Formula  Space group  System  Theory  Remark  Result
GdIn4  Imma  (112) surface  ML-DFT (r2SCAN)  -  E<sub>vac</sub> − E<sub>F</sub> 3.9 eV
amorphous Te<sub>54</sub>Si<sub>16</sub>Se<sub>30</sub>  -  -  ML-r2SCAN+D3  a learned potential made the glass  estimated E<sub>gap</sub> (excl. tail states) 1.2 eV
Ba<sub>20</sub>Be<sub>3</sub>Zn<sub>2</sub>O<sub>25</sub>  P-1  -  ML-PBE0  -  estimated electronic band gap 4.5 eV
TiBi  P63/mmc  -  ML-DFT (PBEsol)  -  intrinsic resistivity at 300 K 68 uOhm cm